{"compound": "Fm-3m ZrC(100) on F-43m InAs(100)", "method": "ML-r2SCAN+rVV10 with HSE06 band edges", "remark": "this method failed a lab check", "n-SBH [eV]": 0.0}
{"compound": "melt-quenched amorphous Hf0.37Al0.28La0.27Ta0.08O1.765", "method": "ML-r2SCAN+rVV10", "remark": "a learned potential made the glass", "volumetric mass density [g/cm³]": 7.0}